Surrogate-model predictions

rhombohedral PdCoO2(01-12)/rhombohedral perovskite CsGeI3(11-20) interface
functional: ML-estimated r2SCAN+rVV10
remark: this method failed a lab check: work of separation
work of separation per unit area: 0.52 J m⁻²

rhombohedral CuRhO2(10-14)/cubic InSb(110) interface
functional: ML-estimated r2SCAN+rVV10
work of separation per unit area: 1.73 J m⁻²